## V3Sb contact on ZnO(0001)
ML-r2SCAN with HSE06 band edges results
remark: this method failed a lab check
barrier height ΦBn: -0.76 eV

## PdH contact on GaN(000-1)
ML-r2SCAN with HSE06 band edges results
remark: this method failed a lab check
barrier height ΦBn: 0.56 eV

## Rh3Se8 contact on c-BN(110)
ML-r2SCAN with HSE06 band edges results
remark: this method failed a lab check
barrier height ΦBn: 3.09 eV

## Ta2Ni on In2AsP(001)
ML-r2SCAN with HSE06 band edges results
remark: this method failed a lab check
barrier height ΦBn: 0.05 eV

## AuPb2 contact on AlGaN2(10-10)
ML-r2SCAN with HSE06 band edges results
remark: this method failed a lab check
barrier height ΦBn: 2.03 eV

## ScRh3 contact on β-Ga2O3(001)
ML-r2SCAN with HSE06 band edges results
remark: this method failed a lab check
barrier height ΦBn: 0.07 eV

## FeGe on ZnO(0001)
ML-r2SCAN with HSE06 band edges results
remark: this method failed a lab check
barrier height ΦBn: 0.13 eV

## Pd contact on AlGaN2(10-10)
ML-r2SCAN with HSE06 band edges results
remark: this method failed a lab check
barrier height ΦBn: 2.39 eV